Machine-learning estimates, not calculations

Calculations on TiSi2(001) [Cmcm]/cubic BaMoO3(110) with ML-r²SCAN+rVV10 yield an ideal work of separation (W_sep) of 1.6 J/m^2.
With ML-r²SCAN+rVV10, we obtain for cubic YSb(100)/hexagonal La(0001) an ideal work of separation (W_sep) of 1.57 J/m^2.